Surrogate-model predictions

Formula, Case, Theory, Remark, Result
alpha-Al2O3, Lu_Al substitution beside C substituting for Al, ML-estimated HSE06, -, reaction energy gain for C_Al(-3) + Lu_Al(0) → C_Al–Lu_Al(-3) 0.76 eV
polar orthorhombic HfO2, vacancy left by a missing Hf atom and Cd at a site normally held by Hf on neighbouring sites, ML-predicted HSE06, shallow levels aren't counted, transition level above valence band (-2/-3) 2.1 eV
3C-SiC, Cl occupying one C site next to O on the C sublattice, ML-estimated HSE06, shallow levels aren't counted, +5/+3 level relative to the VBM 0.39 eV
monoclinic ZrO2, In_Zr-Lu_Zr pair, estimated HSE06, -, binding energy for E_F pinned at mid-gap -0.13 eV